Estimates only: a machine-learned model predicted what each named method would give, and no value below is a calculation or measurement. Some random noise has been added.

With the surrogate r2SCAN functional, the interface segregation energy for Ti at an interstitial site at the interface of SiGe(110) with an overlayer of Sc3Si5 (AlB2 type with ordered vacancies) (remark: an idealized interface) works out to -2.3 eV.
With exchange and correlation described by surrogate HSE06, the interstitial detachment energy (cost of moving the added interstitial far from the cluster, all species neutral) for an extra Ag atom between lattice sites held at the dopant-decorated vacancy SbV in germanium is 3.03 eV.
For reference, the surrogate r2SCAN interface segregation energy (referenced to the dopant inside the semiconductor, negative if the best interface site attracts it) for ZrGe2 (C49) on Ge(110) with a single Mg atom replacing Ge at the interface (remark: an idealized interface) is about -1.5 eV.
With the surrogate r2SCAN functional, the impurity-modified work of separation for a film of Nb(110) on Ru-ended RuSi(111) (caesium chloride structure) with 1.4e15 atoms/cm² of Mg at the interface (remark: not checked against measurements) works out to 2.0 J/m².
The value we adopt for the surrogate r2SCAN interface segregation energy of the Si_Ge substitutional defect placed at the Zr5Si3-on-Ge(110) interface (remark: an idealized interface) is 0.0 eV.
The value we adopt for the surrogate HSE06 association energy (energy released on pairing, with all species neutral) of La2O3 (P-3m1) containing one Au atom in place of a host La atom and a vacant La site as nearest neighbours is -0.2 eV.
For the binding energy (energy released when two neutral defects form a neutral pair) of a pair of adjacent defects in bulk hexagonal BN comprising an extra Mn atom between lattice sites and one Se atom in place of a host N atom, surrogate HSE06 yields about 1.1 eV.
Result for the first-neighbour pair formed by the Ta_Si substitutional defect and a single Se atom replacing Si in silicon, surrogate HSE06 level, binding energy (neutral pair relative to its separate neutral parts, positive if bound): about 1.6 eV.
Property: interfacial work of separation; system: Au(001) on rock salt-type NaCl(001) with 9.0 atoms/nm² of P trapped beneath the film (remark: not checked against measurements); surrogate r2SCAN value: about 0.12 J/m².
Surrogate HSE06 | the Zr interstitial immediately neighbouring a single Re atom replacing Si in SiGe, ordered as zinc blende (the real alloy is random) | binding energy (drop in energy from two distant neutral defects to one neutral pair) | about 1.98 eV
The surrogate HSE06 number for the binding energy (energy released when two neutral defects form a neutral pair) of SiGe (F-43m) containing interstitial W and a single B interstitial as nearest neighbours is 1.7 eV.
